Estimated by a model fitted to DFT

cubic RuAl (110)/cubic YB<sub>6</sub> (110) by surrogate r²SCAN+rVV10 → work of separation per unit area 4.04 J/m²
trigonal SnS<sub>2</sub> (0001)/wurtz-stannite Cu<sub>2</sub>ZnSiS<sub>4</sub> (010) by surrogate r²SCAN+rVV10 → work of separation per unit area 0.36 J/m²
fcc Rh (110)/tetragonal Si<sub>3</sub>Ge (110) [diamond structure (100)] by surrogate r²SCAN+rVV10 (remark: this method failed a lab check: work of separation) → work of separation per unit area 5.07 J/m²
P4/nmm LaOCl(001) on R-3m RbLaSe2(10-14) by surrogate r²SCAN+rVV10 → work of separation per unit area 0.31 J/m²
hexagonal Co (0001)/Td-WTe<sub>2</sub> (001) by surrogate r²SCAN+rVV10 → work of separation per unit area 1.14 J/m²
hexagonal Nd (0001)/tetragonal Nb<sub>5</sub>Se<sub>4</sub> (110) by surrogate r²SCAN+rVV10 → work of separation per unit area 1.94 J/m²
L12 VRh<sub>3</sub> (111)/cubic TbHg (111) by surrogate r²SCAN+rVV10 → work of separation per unit area 3.45 J/m²
I4/mmm Hf3Te2(001) on P63mc AlN(11-20) by surrogate r²SCAN+rVV10 (remark: this method failed a lab check: work of separation) → work of separation per unit area 0.56 J/m²
P6/mmm NbAu2(10-11) on I-42d CuInS2(101) by surrogate r²SCAN+rVV10 (remark: this method failed a lab check: work of separation) → work of separation per unit area 1.77 J/m²
tetragonal Mn<sub>2</sub>Au (001)/orthorhombic Ag<sub>2</sub>BaSnS<sub>4</sub> (001) by surrogate r²SCAN+rVV10 (remark: this method failed a lab check: work of separation) → work of separation per unit area 1.87 J/m²
hexagonal Hf<sub>2</sub>S (10-12)/layered antiperovskite Na<sub>4</sub>OI<sub>2</sub> (001) by surrogate r²SCAN+rVV10 (remark: this method failed a lab check: work of separation) → work of separation per unit area 0.52 J/m²
P4/nmm TaMoN(001) on Fd-3m Si(100) by surrogate r²SCAN+rVV10 (remark: this method failed a lab check: work of separation) → work of separation per unit area 1.64 J/m²
Cmc21 WP2(010) on P-3m1 Mg3Sb2(10-11) by surrogate r²SCAN+rVV10 (remark: this method failed a lab check: work of separation) → work of separation per unit area 0.78 J/m²
Pm-3m PaIr3(100) on F-43m InAs(110) by surrogate r²SCAN+rVV10 (remark: this method failed a lab check: work of separation) → work of separation per unit area 2.95 J/m²
P21/m Nb2Se3(10-1) on F-43m NiMnSb(110) by surrogate r²SCAN+rVV10 → work of separation per unit area 1.01 J/m²
B20 PdGa (100)/C15 YNi<sub>2</sub> (100) by surrogate r²SCAN+rVV10 → work of separation per unit area 3.26 J/m²